Estimates, from a fitted model

# ML-estimated bandgap [electronvolts]; ML-estimated mean atomic volume [Å³]; ML-estimated melting point [K]
Pb0.9Ca0.1Te0.6Se0.35S0.05 (Fm-3m) | 0.46 31 1160
Zn0.2Mg0.8WO4 (P2/c) | 4.07 11.0 1588
O0.25N0.75 (Fd-3m) | 4.46 14.3 211
AgAs0.34Sb0.66O2 | 2.52 15.6 890
Lu0.85Nd0.15PO4 | 8.31 11.9 1902
Ir0.05Mo0.95O2 | 0.98 11.0 1773
AgCl0.75Br0.25 | 2.90 22 712
TbCeCr2Se6 | 0.55 22 1596